Surrogate-model predictions

According to ML-estimated HSE06, an interstitial Co atom paired with the H_i defect at nearest-neighbour distance in diamond cubic Si (space group Fd-3m) has an equilibrium binding energy at the conduction band's bottom of 1.21 eV.
According to ML-estimated HSE06, a Sn_Si substitution paired with a cobalt interstitial in 4H-SiC (space group P63mc) has a binding energy evaluated at the valence band's top of -0.02 eV.